Predictions of a model fitted to DFT (not calculations):

amorphous Ge17As5S78
functional: ML-r2SCAN
remark: a learned potential made the glass
static dielectric constant: 5.53

amorphous (P2O5)0.849(SiO2)0.113(La2O3)0.038
functional: ML-r2SCAN
remark: a learned potential made the glass
static dielectric constant: 5.47

amorphous 40.3TiO2·19.4Y2O3·19.4Nb2O5·20.8ZrO2
functional: ML-r2SCAN
remark: a learned potential made the glass
static dielectric constant: 24.1

amorphous As14Se40Te46
functional: ML-r2SCAN
remark: a learned potential made the glass
static dielectric constant: 23.2

amorphous Zn15Ge11Se53S21
functional: ML-r2SCAN
remark: a learned potential made the glass
static dielectric constant: 8.8

amorphous (SiO2)0.84(GeO2)0.096(In2O3)0.037(Nb2O5)0.027
functional: ML-r2SCAN
remark: a learned potential made the glass
static dielectric constant: 4.71

amorphous Si67Fe33 oxide
functional: ML-r2SCAN
remark: a learned potential made the glass
static dielectric constant: 5.43

amorphous Si98Al2 oxynitride with 80% N
functional: ML-r2SCAN
remark: a learned potential made the glass
static dielectric constant: 7.8

amorphous Co64Ga36 oxide
functional: ML-r2SCAN
remark: a learned potential made the glass
static dielectric constant: 12.4

amorphous 41.9ZrO2·32.5HfO2·20.9MgO·4.7La2O3
functional: ML-r2SCAN
remark: a learned potential made the glass
static dielectric constant: 20.7

amorphous 51.9SnO2·25.9Ga2O3·22.2Al2O3
functional: ML-r2SCAN
remark: a learned potential made the glass
static dielectric constant: 11.9

amorphous B73Al27 oxide
functional: ML-r2SCAN
remark: a learned potential made the glass
static dielectric constant: 4.36

amorphous 52ZnO·42SnO2·6ZrO2
functional: ML-r2SCAN
remark: a learned potential made the glass
static dielectric constant: 15.1

amorphous Ta55B45 oxide
functional: ML-r2SCAN
remark: a learned potential made the glass
static dielectric constant: 11.5

amorphous Si45Ta35Sc20 oxide
functional: ML-r2SCAN
remark: a learned potential made the glass
static dielectric constant: 9.7

amorphous (TiO2)0.85(MgO)0.11(PbO)0.04
functional: ML-r2SCAN
remark: a learned potential made the glass
static dielectric constant: 29.8

amorphous 34.2B2O3·32.5Al2O3·33.3HfO2
functional: ML-r2SCAN
remark: a learned potential made the glass
static dielectric constant: 8.3

amorphous Si0.87Zr0.13O1.53N0.313
functional: ML-r2SCAN
remark: a learned potential made the glass
static dielectric constant: 5.71

amorphous 59Al2O3·24La2O3·17Ta2O5
functional: ML-r2SCAN
remark: a learned potential made the glass
static dielectric constant: 14.5

amorphous Ga87Al8Sn5 oxide
functional: ML-r2SCAN
remark: a learned potential made the glass
static dielectric constant: 11.2

amorphous 52.5WO3·26.2SiO2·9.3La2O3·12HfO2
functional: ML-r2SCAN
remark: a learned potential made the glass
static dielectric constant: 10.0

amorphous Hf91N5Sr4 oxide
functional: ML-r2SCAN
remark: a learned potential made the glass
static dielectric constant: 18.7

amorphous 26.6Nb2O5·34.2GeO2·21.5ZnO·17.7SnO2
functional: ML-r2SCAN
remark: a learned potential made the glass
static dielectric constant: 14.5

amorphous 54.9GeO2·41.5HfO2·3.6P2O5
functional: ML-r2SCAN
remark: a learned potential made the glass
static dielectric constant: 10.0

amorphous 61.1TiO2·27.8GeO2·11.1Nb2O5
functional: ML-r2SCAN
remark: a learned potential made the glass
static dielectric constant: 19.3

amorphous Ca51Si49 oxynitride with 22% N
functional: ML-r2SCAN
remark: a learned potential made the glass
static dielectric constant: 10.4

amorphous 60Ta2O5·40Al2O3
functional: ML-r2SCAN
remark: a learned potential made the glass
static dielectric constant: 13.1

amorphous 92.5SiO$_{2}$·4.3Al$_{2}$O$_{3}$·3.2P$_{2}$O$_{5}$
functional: ML-r2SCAN
remark: a learned potential made the glass
static dielectric constant: 3.96

amorphous 68.3SiO2·24.2B2O3·7.5TeO2
functional: ML-r2SCAN
remark: a learned potential made the glass
static dielectric constant: 4.00

amorphous (SiO2)0.98(P2O5)0.02
functional: ML-r2SCAN
remark: a learned potential made the glass
static dielectric constant: 3.80

amorphous Ge40Te41Se19
functional: ML-r2SCAN
remark: a learned potential made the glass
static dielectric constant: 21.8

amorphous (TeO2)0.901(Al2O3)0.099
functional: ML-r2SCAN
remark: a learned potential made the glass
static dielectric constant: 17.9